Estimates, from a fitted model

Each compound, then its ML-estimated Debye temperature [kelvin]
CaPt2Sb2 = 170
Ce0.99Gd0.01O2 = 453
Sr4Rh2O = 200
SrYbB3 (No. 107) = 383
La2Ga2Sb (No. 127) = 259
CaCo2Se2 = 263
Cr0.9075Te2Rh0.3025 = 204
YPd2B = 285
Ca2FeScO5 (No. 11) = 519
Co0.93Te1.7S0.3 = 274
Mg2TiAl = 496
Co0.2Mn0.8AlCr2 = 521
KMn2Ti2 = 262
Cr5P3 (I4/mcm) = 532
Pr4OsZn = 176
Al13Co (No. 226) = 503